Surrogate-model predictions

{"compound": "hafnium zirconate", "space_group": "No. 7", "system": "complex formed by a Li substitutional on Hf and the O self-interstitial, chemically ordered alloy", "method": "surrogate DFT-HSE06", "remark": "shallow levels aren't counted", "transition level ε(3−/−) measured from the VBM [eV]": 1.97}
{"compound": "tetragonal tin(II) oxide", "system": "complex formed by a Ge substitutional on Sn and Cu at an interstitial site", "method": "surrogate DFT-HSE06", "Eb for (Ge_Sn-Cuᵢ)⁺ from Ge_Sn⁰ + Cuᵢ⁺ (> 0 is attractive) [eV]": 0.13}
{"compound": "gallium monoarsenide", "system": "complex formed by a S substitutional on As and a W substitutional on Ga", "method": "surrogate DFT-HSE06", "remark": "shallow levels aren't counted", "transition level ε(+/2+) measured from the VBM [eV]": 0.6}
{"compound": "Si2N2O", "space_group": "Cmc21", "system": "As migration by the vacancy mechanism, orthorhombic, on N's site, paired with a vacancy of N, charge +3", "method": "ML-estimated DFT-r2SCAN", "migration barrier [eV]": 3.73}